Estimates, from a fitted model

# ML-estimated band gap [eV]
NbO6YZn2 3.7
P0.97As0.03 0.49
BiCuO2Br 1.6
SbPIr 0.9
Al0.4Ga1.6S3 3.3
Sn0.3Te0.2Pb0.7Se0.8 0.11
Ti1.2GaSn2.8S8 1.2
C2 Cu2Al2TeSe3 2.4
LiTa3(YbO3)4 1.8
Ga3CoCl11 3.9
R-3m KYO2 6.1
KAg2SbSe3 1.7
La1.15Ti0.85N0.66O2.28 2.5
Eu0.85Zn0.15Cu2GeSe4 1.8
FeW6O13 1.0
LiAlS2 4.8